These calculated values have been blurred a little, so none is exact.

In the approximate r²SCAN+rVV10 with HSE06 band edges description of a rhombohedral Ga2O3(01-12)/LaGaO3(110) junction, the conduction-band offset (film minus the substrate) is -1.16 eV.
The metastable (+/0) donor level below the conduction band that approximate HSE06 hybrid DFT assigns to As_{Ge}-Sb_{Ge} in germanium-I is 0.23 eV.
For a BaAgP(0001)/CaCd2As2(0001) junction, the valence-band offset (film minus the substrate) at the approximate r²SCAN+rVV10 with HSE06 band edges level of theory is about 0.8 eV.
Approximate HSE06 hybrid DFT puts the Eb (positive means attraction) for (Al_{Si}-O_{i})^{•} formed from Al_{Si}^{×} + O_{i}^{•} for Al_{Si}-O_{i} in 4H-silicon carbide at 1.50 eV.
In approximate r²SCAN+rVV10 with HSE06 band edges, the electron barrier height associated with a TiSi2(010) [Fddd]/AlSb(110) Schottky contact (remark: this method failed a lab check: a barrier's change between two metals on one substrate) is 1.23 eV.
When Cu as an interstitial at the interface of Ge on Si(001) (1.69×10¹⁴ per cm²) (remark: another sort of site lies lower) is treated with approximate r2SCAN meta-GGA, the segregation energy relative to bulk silicon is about 0.02 eV.
Q: What is the approximate r2SCAN meta-GGA E_rel (lowest found at r = 4.05 Å, q = -1, zero at the nearest pair) for N_{O}-Ti_{Zr} in monoclinic zirconia? A: 0.04 eV.
